Neural-network predictions for real and hypothetical materials (not simulated directly)

Formula	Symmetry	System	Theory	Ionization potential [eV]
Ca3HgO4	C2/m	(31-1) surface	ML-DFT (r2SCAN)	4.39
orthorhombic KSe₄O₁₀F	Cmc2₁	(100) facet	ML-DFT (r2SCAN)	7.78
orthorhombic KCu₂NbS₄	Ama2	(100) facet	ML-DFT (r2SCAN)	4.47
SnO	P42/mnm	(100) surface	ML-r²SCAN+U	4.96
triclinic Na₄PdF₇	P1̄	(010) facet	ML-DFT (r2SCAN)	5.74
orthorhombic HgCd₂BeTe₄	Cmc2₁	(010) facet	ML-r²SCAN+rVV10	5.39
tetragonal KAg₁₆Cu₇P₈S₃₂	I4̄	(103) facet	ML-r²SCAN+rVV10	5.09
orthorhombic CsAlGeO₄	Imm2	(121) facet	ML-DFT (r2SCAN)	5.46
rhombohedral Rb₂HfTe₃O₁₂	R3̄m	(101̄1) facet	ML-DFT (r2SCAN)	4.71
hexagonal PoOCl₂	P6₃/mmc	(0001) facet	ML-r²SCAN+rVV10	7.87
Be2TiO4	Imma	(110) surface	ML-DFT (r2SCAN)	6.97
monoclinic CaSiAs₂S₆	C2	(100) facet	ML-DFT (r2SCAN)	6.19
monoclinic RaCaCrF₇	P2₁/c	(110) facet	ML-r²SCAN+U	6.30
Ra2TiO4	I4/mmm	(001) surface	ML-DFT (r2SCAN)	3.05
cubic RaS	Pm3̄m	(111) facet	ML-DFT (r2SCAN)	3.91
MgHgTe2	P-4m2	(112) surface	ML-r²SCAN+rVV10	5.60